Estimates, from a fitted model

# ML-estimated bandgap [eV]; ML-estimated enthalpy of formation ΔH_f [eV/atom]; ML-estimated Debye temperature θ_D [K]; ML-estimated polycrystalline Young's modulus [GPa]
BaNa1.2Ag0.8SnS4 (space group I222) is 2.31, -1.2, 214, 40.9
Cu1.95Bi0.05O is 2.23, -0.59, 177, 25.2
CdAg2(PSe3)2 is 1.98, -0.27, 172, 36.3
Ca2ZnO2Cl2 is 4.21, -2.7, 380, 88
Cs2InNaBr6 is 3.53, -1.7, 147, 23.9
Li2HfSeO6 is 4.28, -2.2, 520, 187
Pd0.9Pt0.1S2 is 0.68, -0.28, 253, 68
CdFe1.2Al0.8O4 is 2.19, -2.1, 512, 176
RuSBr is 0.98, -0.54, 225, 63
Na3SnBi2HS6 is 1.70, -0.72, 204, 35.9
RuSi0.6Ge0.4 is 0.23, -0.54, 440, 254
Cu0.75Li0.2Al0.04In0.96Te2 is 1.04, -0.41, 187, 44.8
HgIn2O4 is 2.37, -1.5, 296, 115
Ga6SbP5 is 1.81, -0.44, 395, 122
In0.95Ga0.05As is 0.45, -0.29, 246, 72
AgHg2InSe4 is 0.43, -0.34, 156, 38.7
Rb0.9Na0.1ZrCuS3 is 1.43, -1.4, 258, 63
KIn2AgSe4 is 1.55, -0.73, 161, 30.8
Sr10Si16(B2O17)3 is 7.42, -3.2, 569, 140
K9PrTe6 is 2.34, -1.3, 157, 21.6
Cs2Ge3(SbS5)2 is 2.52, -0.66, 191, 28.9
Ba6Ca3Tl2W4O22 is 3.38, -2.8, 325, 128
Sn0.6Zr0.4Se2 is 0.96, -0.9, 196, 47.3
Tl2InAlTe4 is 1.05, -0.46, 142, 33.8
Zn0.94Fe0.0099Ga0.0001Cr0.05O is 3.32, -1.8, 421, 116
Na0.1K0.9InSe2 is 2.60, -1.0, 181, 34.5
RbLuSnSe3 is 1.61, -1.4, 171, 44.5
Na3MoBrO4 is 4.46, -2.1, 287, 42.6
SrSmAgS3 is 2.53, -1.8, 263, 77
CdGa6Ge2Te6 is 1.10, -0.41, 199, 49.9
Si0.08Sb1.92S3 is 1.75, -0.30, 209, 36.3
GaAs0.83Bi0.17 is 0.55, -0.33, 294, 96